| Crystal | Space group | Functional | Plasma frequency ω_p [eV] |
|---|---|---|---|
| Ta3PtGa2C | Fd-3m | ML-r²SCAN | 2.3 |